compound  symmetry  case  functional  E_surf [J/m²]
Ti₄AlZn₂PdRh₂  P2₁/m, no. 11  (102̄) surface  ML-r2SCAN meta-GGA  1.91